Surrogate-model predictions

At the ML-r2SCAN level, the +2 state of Fe(i) in C (diamond-cubic) shows a migration energy of 1.96 eV.

At the estimated r2SCAN level, sulfur hopping via vacancies in ZrSiO4 [I41/amd] (zircon-type, on O's site, paired with a vacancy of O, charge +2) shows a migration energy of 2.34 eV.

According to ML-HSE06, the Si vacancy paired with substitutional Y on the C site at nearest-neighbour distance in 4H-SiC has an energy gain upon Y_C(+2) + v_Si(0) → Y_C–v_Si(+2) of 5.34 eV.

At the ML-estimated HSE06 level, Be at a Sr site beside Al replacing a Sr atom in tetragonal SrTiO3 [I4/mcm] shows a defect-pair binding energy for Al_Sr(+1) + Be_Sr(0) → Al_Sr–Be_Sr(+1) of 0.14 eV.